# Machine-learning estimates for real and hypothetical materials (not simulated directly)

- cubic KZnF3(100) on a cubic SrSnO3(100) substrate: ML-r2SCAN+rVV10 with HSE06 band edges E_v(KZnF3) - E_v(SrSnO3) -1.78 eV
- AgBiTe2As4P2Se10 [P-1, #2]: ML-r2SCAN and r2SCAN+rVV10 total (electronic + ionic) dielectric constant 16.1
- Sr5O8 [P3m1, #156]: ML-r2SCAN+U bulk modulus B_0 74 GPa
- Ra5Sr5V8O30 [P4mm, #99]: ML-hybrid DFT (HSE06) electronic dielectric constant 3.55
- NbB2 on CdS(10-10): ML-DFT (r2SCAN) specific interfacial energy 0.74 J m-2
- a-Si-Zr-O-N (cation ratio Si:Zr = 83:17, N/(N+O) = 0.48): ML-DFT (r2SCAN) (remark: a learned potential made the glass) low-frequency dielectric constant 8.5
- LaScO2(O2) [P63, #173]: ML-hybrid DFT (HSE06) electronic dielectric constant 3.89
- ordered BeHg0.5Cd0.5Se0.125S1.875(10-1) slab [Cm, #8]: ML-DFT (r2SCAN) E_surf 0.43 J m-2
- a-SiO2/a-HfO2 interface with Ca–Ga oxide interlayer (cation ratio 75:25): ML-DFT (r2SCAN) (remark: a learned potential made the glass; this method failed a lab check; the HfO2 is largely crystalline) threshold voltage shift -0.661 V
- MgCu2As2 [P-3m1, #164]: ML-r2SCAN+rVV10 bulk modulus B_0 88 GPa
- a-NbO1.82N0.45/Si heterojunction: ML-r2SCAN with hybrid band edges (remark: a learned potential made the glass; this method failed a lab check) ΔE_c (Nb1O1.82N0.45 minus Si) -0.08 eV
- Au [Fm-3m], dilute Te solute: ML-DFT (r2SCAN) solution enthalpy referenced to the pure solute element 0.92 eV
- Si0.65625Ge0.3125Sn0.03125–In0.5Al0.5As0.5P0.5 heterointerface, (110) orientation, at the in-plane lattice constant of GaAs: ML-HSE06 + SOC (remark: this method failed a lab check) E_v(Si0.65625Ge0.3125Sn0.03125) - E_v(In0.5Al0.5As0.5P0.5) 0.51 eV
- Cu(BF4)F(10-10) slab [R32, #155]: ML-DFT (r2SCAN) ionization energy 8.77 eV
- Ba3Dy2O5Cl2 [I4/mmm, #139]: ML-hybrid DFT (HSE06) electronic dielectric constant 3.47
- LaMg2ZnP3 [P63/mmc, #194]: ML-r2SCANh (remark: without LO-TO splitting) highest-frequency Γ mode without LO–TO splitting 391 cm-1